{"formula": "Ti3Ag2Fe", "sg": "P4/mmm", "xc": "ML-r²SCAN", "interband part of Im ε(ω) at a photon energy of 1.5 eV": 21.1}
{"formula": "cadmium selenide/Mg0.625Cd0.375Se heterojunction on InP(110)", "xc": "ML-HSE06 + SOC", "predicted band gap Eg of CdSe [eV]": 1.32}
{"formula": "MgTa2N4", "sg": "P-3m1", "xc": "ML-r²SCAN + SOC", "energy separation of the spin-split conduction bands [meV]": 0.0}
{"formula": "AgPdCu2Ga4", "sg": "R-3m", "xc": "ML-r²SCAN", "unscreened Drude plasma frequency ħω_p [eV]": 7.57}
{"formula": "Ra3Cu2Fe2O5Se2", "sg": "I4/mmm", "xc": "ML-r²SCAN", "mean-field critical temperature [K]": 1008}
{"formula": "InNbB2O6", "sg": "Pmn21", "xc": "ML-r²SCAN", "predicted minimum direct band gap [eV]": 2.69}
{"formula": "Y12Ag5Pd4S14", "sg": "Pm-3", "xc": "ML-r²SCAN", "reflectivity at 633 nm [%]": 26.4}
{"formula": "Cu2Au3Al", "sg": "Cmmm", "xc": "ML-r²SCAN", "L* value": 83.6}